Te2TlY in R-3m
functional: ML-r2SCAN+rVV10
mean lattice thermal conductivity with one isotope of each element at 300 K by the Boltzmann equation in r2SCAN: 1.35 W/(m K)

AcFrPo2 in R-3m, at 300 K
functional: ML-DFT (r2SCAN)
isotopically pure lattice thermal conductivity: 1.24 W/(m K)

CuMgScTe3 in P2_1/m, temperature: 300
functional: ML-DFT (r2SCAN)
mean lattice thermal conductivity with one isotope of each element at 300 K by the Boltzmann equation in r2SCAN: 1.35 W/(m K)

BeLiP in R3m
functional: ML-r2SCAN+rVV10
mean lattice thermal conductivity with one isotope of each element at 300 K by the Boltzmann equation in r2SCAN: 13.6 W/(m K)

Al2Li2S3Se in C2, temperature: 300
functional: ML-r2SCAN+rVV10
mean lattice thermal conductivity with one isotope of each element at 300 K by the Boltzmann equation in r2SCAN: 13.3 W/(m K)

KO2Y in R-3m, at 300 K
functional: ML-DFT (r2SCAN)
isotopically pure lattice thermal conductivity: 9.3 W/(m K)

AgCs3Si4 in Pmmn, temperature: 300
functional: ML-DFT (r2SCAN)
mean lattice thermal conductivity with one isotope of each element at 300 K by the Boltzmann equation in r2SCAN: 0.49 W/(m K)

AlInMoO11Te2 in Ccce, at 300 K
functional: ML-DFT (r2SCAN)
isotopically pure lattice thermal conductivity: 9.2 W/(m K)

Al2HgTe4 in I4/m, temperature: 300
functional: ML-r2SCAN+rVV10
mean lattice thermal conductivity with one isotope of each element at 300 K by the Boltzmann equation in r2SCAN: 1.65 W/(m K)

HgAl2S4 in I-4, at 300 K
functional: ML-DFT (r2SCAN)
isotopically pure lattice thermal conductivity: 2.60 W/(m K)

Mn3SSe2 in Cmc2_1
functional: ML-r2SCAN+rVV10
mean lattice thermal conductivity with one isotope of each element at 300 K by the Boltzmann equation in r2SCAN: 5.1 W/(m K)

BeAl2Se4 in Pnma, temperature: 300
functional: ML-r2SCAN+rVV10
mean lattice thermal conductivity with one isotope of each element at 300 K by the Boltzmann equation in r2SCAN: 7.2 W/(m K)